# Output of a DFT surrogate (not first-principles results)

| Formula | Space group | Theory | Linear spin-splitting coefficient of the conduction band [eV Å] |
|---|---|---|---|
| Al4 Cu1 H3 O8 | R-3m | ML-r2SCAN with spin–orbit coupling | 0.0000 |
| K2LaSbTe4 | P-1 | ML-r2SCAN with spin–orbit coupling | 0.0000 |
| Cs8K8TiMo7Se31 | P21/m | ML-r2SCAN with spin–orbit coupling | 0.0000 |
| As3 F3 K2 Se2 | C2/c | ML-r2SCAN with spin–orbit coupling | 0.0000 |
| Rb3 S8 Se4 Sr3 V3 | P-1 | ML-r2SCAN with spin–orbit coupling | 0.0000 |
| F6 Li1 O1 Re1 | P2_1 | ML-r2SCAN with spin–orbit coupling | 0.1259 |
| Ba2 Ca2 Se12 Sn4 Sr3 | C2/m | ML-r2SCAN with spin–orbit coupling | 0.0000 |
| As1 Mg2 Rb4 Sb1 | Amm2 | ML-r2SCAN with spin–orbit coupling | 0.1095 |
| Br1 H2 Yb1 | R-3m | ML-r2SCAN with spin–orbit coupling | 0.0000 |
| S12 Se1 Sn6 Tl2 Zr1 | Pbcn | ML-r2SCAN with spin–orbit coupling | 0.0000 |
| Ag2 H4 Mg6 N4 S2 | P2_1/c | ML-r2SCAN with spin–orbit coupling | 0.0000 |
| BiAl(PO4)2 | P-3m1 | ML-r2SCAN with spin–orbit coupling | 0.0000 |
| C20H10Br4O2 | P-1 | ML-r2SCAN with spin–orbit coupling | 0.0000 |
| F1 N3 Nb2 | C2/m | ML-r2SCAN with spin–orbit coupling | 0.0000 |
| Cs1 Na1 P3 | Fmmm | ML-r2SCAN with spin–orbit coupling | 0.0000 |
| As1 Sc3 Se6 | P-1 | ML-r2SCAN with spin–orbit coupling | 0.0000 |
| Bi2 Se4 Sr1 | Cmcm | ML-r2SCAN with spin–orbit coupling | 0.0000 |
| Cl1 Fe7 H6 N5 Zn1 | P2_1/c | ML-r2SCAN with spin–orbit coupling | 0.0000 |
| Mn1 Pd7 Se15 Th7 | P2_1/c | ML-r2SCAN with spin–orbit coupling | 0.0000 |
| Ba3 O4 Sr1 | Cmmm | ML-r2SCAN with spin–orbit coupling | 0.0000 |
| Hf1 Li2 O5 Si1 | P4/nmm | ML-r2SCAN with spin–orbit coupling | 0.0000 |
| C14H12ClNSe2S | P-1 | ML-r2SCAN with spin–orbit coupling | 0.0000 |
| Br3 Ge7 H12 Ni1 O4 | P-1 | ML-r2SCAN with spin–orbit coupling | 0.0000 |
| Ca12 S15 Se5 Sr8 | Pm-3m | ML-r2SCAN with spin–orbit coupling | 0.0000 |
| Cu1 P15 | P-1 | ML-r2SCAN with spin–orbit coupling | 0.0000 |
| C2H7N4KO2 | P-1 | ML-r2SCAN with spin–orbit coupling | 0.0000 |
| F6 Gd1 Rh1 | Fm-3m | ML-r2SCAN with spin–orbit coupling | 0.0000 |
| Hg1 Na1 O4 V1 | P-42_1m | ML-r2SCAN with spin–orbit coupling | 0.0771 |
| Ga1 I4 Li1 O12 | P-1 | ML-r2SCAN with spin–orbit coupling | 0.0000 |
| H10 O2 Si11 Zn2 | P-1 | ML-r2SCAN with spin–orbit coupling | 0.0000 |
| Cs2ErCuCl6 | Fm-3m | ML-r2SCAN with spin–orbit coupling | 0.0000 |
| C14H10HgN12S2 | C2/c | ML-r2SCAN with spin–orbit coupling | 0.0000 |